trigonal BaPr2Zn2Ga2Cu [P3m1]
functional: ML-r2SCAN meta-GGA
reflectivity at 633 nm: 55.0 %